ML-r²SCAN+rVV10 gives Sr$_4$CaAg$_2$RuN$_2$ in No. 164 a Debye-averaged speed of sound of 2.50 km/s.
ML-r²SCAN+U+rVV10 and HSE06 gives C$_3$H$_3$CsMnO$_6$ in No. 198 an intensity of the strongest infrared line of 2498 km/mol.
ML-r²SCAN and HSE06 predicts that La$_3$Y$_5$Mg$_2$Tc$_2$O$_{18}$ in No. 46 has a maximum piezoelectric coupling k² for the thickness mode of 0.58 %.
ML-r2SCAN predicts that Cu$_4$AgSb in No. 12 has a D$_{calc}$ of 9.3 g/cm^3.
ML-r2SCAN gives Nb$_2$V$_3$Ge in No. 194 an imaginary part of the dielectric constant due to interband transitions at 5 eV of 11.5.
ML-HSE06+SOC gives the interface of Zn$_{0.125}$Cd$_{0.875}$S$_{0.1875}$Se$_{0.5}$Te$_{0.3125}$ with ZnTe grown on GaSb(001) a predicted energy gap of ZnTe of 1.96 eV.
ML-r²SCAN+rVV10 predicts that Au$_2$Ag$_3$Se$_8$ in No. 166 has an electronic density of states at the Fermi level N(E$_F$) of 0.482 per eV per atom.
ML-r2SCAN gives Hf$_6$Ta$_3$Al$_2$Pt$_2$W$_5$ in No. 129 an electronic density of states at the Fermi level N(E$_F$) of 0.64 per eV per atom.